Estimated by a model fitted to DFT

surrogate HSE06 run on diamond (C), (S_C + Mn_i) complex finished: E_b for S_C^2+ + Mn_i^2+ -> (S_C–Mn_i)^4+ (positive = bound) = -3.36 eV